A fitted model's guesses for known or invented materials (not simulated directly)

When a (21-30)-oriented surface of YBi2O4Cl [P-6, hexagonal] (from the bulk band edges) is calculated with ML-r2SCAN, the VBM depth below vacuum is 5.85 eV. We ran ML-r2SCAN on a (001)-oriented surface of Ti12Nb6CN3 [Cmme, orthorhombic] and found that its work function is 3.82 eV. We ran ML-r2SCAN+rVV10 on a dilute Pt solute in P [Cmce] and found that its enthalpy of dissolution of the solute from its elemental form is 0.40 eV. When a (11-1)-oriented surface of Ba2CaGe2N2 [P2_1/m, monoclinic] is calculated with ML-r2SCAN, the surface energy per unit area is 0.64 J m⁻².